Task: estimate the ML-r2SCAN+rVV10 result for Y2TeO6 [P42/mnm].
Answer: electron band mass 0.6 m_e

Task: estimate the ML-r2SCAN result for the neutral S vacancy in indium(II) sulfide [P63/mmc] (S-rich).
Answer: defect formation enthalpy ΔHf 2.5 eV